formula	symmetry	case	functional	surface energy [J/m²]
(001)-oriented orthorhombic SrDy2Se surface	Pmmn, #59	-	ML-r2SCAN+rVV10	0.63
Mg7CdZn8O16	Cm	(10-1) surface	ML-r2SCAN meta-GGA	1.21